Approximate values from a learned model for known or invented materials (not simulated directly)

ML-r2SCAN with HSE06's shift run on amorphous Al58Zn25Si17 oxide (remark: a learned potential made the glass; this method failed a lab check) finished: estimated E_Tauc = 4.53 eV